Neural-network predictions for possibly hypothetical materials:

compound  symmetry  case  method  lattice contribution to thermal conductivity in the isotopically pure limit [W/m·K]
ScSbO4  I-4m2  at 300 K  ML-r2SCAN  23.7